Surrogate-model predictions

Task: estimate the estimated HSE06 result for a Ca atom occupying a Hf site beside Ag replacing a Hf atom in monoclinic HfO2 (P21/c) (remark: shallow levels aren't counted).
Answer: thermodynamic charge transition level (-1/-2) from the valence band 1.58 eV

Q: What does ML-estimated HSE06 give for the Be_Al-Be_Al pair in α-Al2O3 (remark: shallow levels aren't counted)?
A: The transition level above valence band (+2/+1) is 0.52 eV.

Q: What does surrogate HSE06 give for the nearest-neighbour pair of the Sb_C substitutional defect and one N atom in place of a host C atom in 3C-SiC (remark: shallow levels aren't counted)?
A: The +1/0 charge-state transition energy above the VBM is 2.12 eV.

Task: estimate the ML-estimated HSE06 result for the 1NN complex of a single C interstitial with a single Cl interstitial in diamond cubic Si (Fd-3m) (remark: shallow levels aren't counted).
Answer: (0/-1) level measured from the valence band maximum 0.99 eV